Estimates, from a fitted model

For each compound: ML-estimated Young's modulus E [GPa]; ML-estimated formation energy [eV atom⁻¹]; ML-estimated polycrystalline bulk modulus [GPa]
EuFe₂Ge₂: 118, -0.43, 69
NaH₆BN: 21.3, -0.31, 14.6
LaNi4Sb12: 121, -0.32, 86
Sc₀.₁La₀.₉Fe₂AsN: 170, -0.8, 115
TiMnPd: 131, -0.44, 132
Ta₀.₉₇Nb₀.₀₃C₀.₉₈: 512, -0.75, 345
Hf₀.₂₃Ta₀.₇₇B₂: 546, -0.74, 305
HfCo2Te4: 70, -0.50, 45.1
Eu₃NbCrGaO₁₀: 211, -3.0, 173
Co₀.₇₁Pt₁.₂₉: 243, -0.10, 241
TiSbFe: 147, -0.45, 114
Na₄Nb₃Fe₃Te₁₂Se₂: 25.4, -0.57, 21.3
GdPt₀.₀₅Ni₄.₉₅: 183, -0.29, 148
NdFe1.9Ni0.1Ge2: 130, -0.52, 104
MgBiSeO: 76, -1.4, 66
NiHCN₇: 40.3, 0.37, 27.3
HfCo2O7: 95, -1.8, 68
Ta₁.₇₂Ti₆.₂₈O₀.₀₂: 82, -0.03, 114
Cr₂.₁₂Co₀.₈₈Al: 251, -0.19, 156
Ta₃Ti₃V₂N₂ (Fm3̄m): 259, -0.79, 216
Zr₀.₂Ta₀.₈C₀.₉₉: 501, -0.8, 312
Ti₀.₇Zr₀.₃B₂: 554, -1.1, 242
SrTi₀.₃₅Hf₀.₆₅O₃: 249, -3.6, 158
Ta0.1V0.9C: 464, -0.56, 291
As₂Pd₃: 81, -0.44, 135
Ga0.02Al0.98: 79, -0.05, 76
Gd(SH)₃: 45.8, -1.0, 36.0
Ti₀.₈W₀.₂C: 502, -0.8, 271
Ti₀.₄₄Nb₀.₄₈V₀.₀₆₈Mn₀.₀₁₂C: 482, -0.8, 272
Hf₀.₀₅Ti₀.₉₈₈Al₁.₉₅N₀.₀₁₂: 197, -0.44, 110
CSi₂: 310, -0.13, 171
Mn₃ZnTe: 103, -0.22, 65